Estimated by a model fitted to DFT

Task: estimate the surrogate r2SCAN+rVV10 result for P6/mmm LaGa2(0001) on P63/mmc C(0001).
Answer: work of separation 1.4 J/m²

Q: What does surrogate r2SCAN+rVV10 give for Ti2AlC(0001) (P6_3/mmc) on a TaAs(101) (I4_1md) substrate?
A: The work of separation is 4 J/m².

Task: estimate the surrogate r2SCAN+rVV10 result for the Ta(110)–rock salt-structured TaC(110) interface (remark: this method has passed no lab check, and failed one on pairs that react).
Answer: work of separation 5.3 J/m²

Q: What does surrogate r2SCAN+rVV10 give for TiTc(111) (Pm-3m) on a Zr(0001) (P6_3/mmc) substrate?
A: The work of separation is 4.7 J/m².